# ML estimates for known or invented materials (not first-principles results)

At the ML-DFT-r2SCAN level, Mg2Cd3TeS4 [#4] shows an average lattice thermal conductivity κL at 300 K without isotope scattering (Boltzmann transport equation, r2SCAN) of 3.8 W/m-K.
According to ML-DFT-r2SCAN, K2RbBi2NbV2O12 [#15] (temperature: 300) has an average lattice thermal conductivity κL at 300 K without isotope scattering (Boltzmann transport equation, r2SCAN) of 0.93 W/m-K.
According to ML-DFT-r2SCAN, ZnBe2Te3 [#9] has an average lattice thermal conductivity κL at 300 K without isotope scattering (Boltzmann transport equation, r2SCAN) of 19.8 W/m-K.
At the ML-DFT-r2SCAN level, Lu3Cu5P2O14 [#160] shows an average lattice thermal conductivity κL at 300 K without isotope scattering (Boltzmann transport equation, r2SCAN) of 0.99 W/m-K.
According to ML-DFT-r2SCAN, Sr2Li2Al10ZnO19 [#14] (300 K) has a lattice thermal conductivity κl in the absence of isotopic disorder of 2.39 W/m-K.
According to ML-r2SCAN+rVV10, NiSn2O3 [#63] has an average lattice thermal conductivity κL at 300 K without isotope scattering (Boltzmann transport equation, r2SCAN) of 5.7 W/m-K.
At the ML-DFT-r2SCAN level, SrSn(BO3)2 [#148] (300 K) shows a lattice thermal conductivity κl in the absence of isotopic disorder of 7.7 W/m-K.
According to ML-DFT-r2SCAN, K3Rb6In4Sb7 [#2] (temperature: 300) has an average lattice thermal conductivity κL at 300 K without isotope scattering (Boltzmann transport equation, r2SCAN) of 0.302 W/m-K.
At the ML-DFT-r2SCAN level, yttrium orthoniobate [#186] (300 K) shows a lattice thermal conductivity κl in the absence of isotopic disorder of 4.5 W/m-K.
At the ML-r2SCAN+rVV10 level, NaScHfSe4 [#11] (300 K) shows a lattice thermal conductivity κl in the absence of isotopic disorder of 1.78 W/m-K.
At the ML-DFT-r2SCAN level, Sb2H26C10N4O11 [#193] shows an average lattice thermal conductivity κL at 300 K without isotope scattering (Boltzmann transport equation, r2SCAN) of 1.41 W/m-K.
At the ML-r2SCAN+rVV10 level, NaCdGaTe3 [#2] (300 K) shows a lattice thermal conductivity κl in the absence of isotopic disorder of 0.66 W/m-K.
According to ML-r2SCAN+U, Ba3CrFe2F15 [#2] (300 K) has a lattice thermal conductivity κl in the absence of isotopic disorder of 1.17 W/m-K.
At the ML-DFT-r2SCAN level, PmCO3Cl [#12] shows an average lattice thermal conductivity κL at 300 K without isotope scattering (Boltzmann transport equation, r2SCAN) of 2.38 W/m-K.
At the ML-r2SCAN+rVV10 level, Cs4Ag12PtPbO12 [C2/m] (at 300 K) shows a lattice thermal conductivity κl in the absence of isotopic disorder of 0.78 W/m-K.
According to ML-DFT-r2SCAN, Rb5Pr4Ge4O16F [#82] has an average lattice thermal conductivity κL at 300 K without isotope scattering (Boltzmann transport equation, r2SCAN) of 1.98 W/m-K.
According to ML-DFT-r2SCAN, InAlSi2As4 [#1] (temperature: 300) has an average lattice thermal conductivity κL at 300 K without isotope scattering (Boltzmann transport equation, r2SCAN) of 15.4 W/m-K.
At the ML-DFT-r2SCAN level, Ce4Si2O7S3 [I41/amd] shows an average lattice thermal conductivity κL at 300 K without isotope scattering (Boltzmann transport equation, r2SCAN) of 1.72 W/m-K.
At the ML-r2SCAN+U level, CaTa3V3Cr6O24 [P1] (at 300 K) shows a lattice thermal conductivity κl in the absence of isotopic disorder of 5.8 W/m-K.
According to ML-r2SCAN+rVV10, Cd33Br64 [#148] (300 K) has a lattice thermal conductivity κl in the absence of isotopic disorder of 0.52 W/m-K.
According to ML-DFT-r2SCAN, LaDy3Sc2Se6O3 [P-1] (at 300 K) has a lattice thermal conductivity κl in the absence of isotopic disorder of 2.08 W/m-K.
According to ML-DFT-r2SCAN, NaK2Y(TaO4)2 [#164] (300 K) has a lattice thermal conductivity κl in the absence of isotopic disorder of 1.67 W/m-K.
At the ML-DFT-r2SCAN level, KNaUSiO6 [Cc] (at 300 K) shows a lattice thermal conductivity κl in the absence of isotopic disorder of 1.14 W/m-K.
According to ML-DFT-r2SCAN, Li2SnN2 [#164] has an average lattice thermal conductivity κL at 300 K without isotope scattering (Boltzmann transport equation, r2SCAN) of 11.4 W/m-K.